Calculated results with some random noise added

InGaZnO4 (space group P2/m), Si on Ga's site next to Sn on Ga's site, an ordered alloy / approximate DFT-HSE06 (remark: at or just beyond a band edge in HSE06) / E_CBM - E(2+/0) 0.48 eV